Estimates, from a fitted model

Table. ML-estimated Debye temperature [K].
neodymium iron germanide Nd3Fe4Ge4 (Immm, no. 71) is 317
ordered Mg3CdSi0.5Sn0.5As4 is 272
Pb0.1Sn0.9Se0.2Te0.8 is 193
Y-Be compound YBe13 is 1009
barium nickel boride BaNi3B (Pm-3m, no. 221) is 270
lutetium scandium manganese antimonide Lu0.2Sc0.8MnSb is 298
cerium neodymium boride Ce0.4Nd0.6B6 is 698
Na3Zn2SbO6 is 477
Cd0.92Ag0.08 is 167
Ba2P4Pd7 is 242
manganese magnesium gallium nitride Mn6MgGaN2 is 438
Zr0.3Sn2.7Ni2 is 299
Rh5Sn1.66As1.34 (I4/mcm) is 268
niobium osmium silicide NbOsSi is 329
Ta-Ag compound Ta3Ag is 232
Cd6BAs5 is 195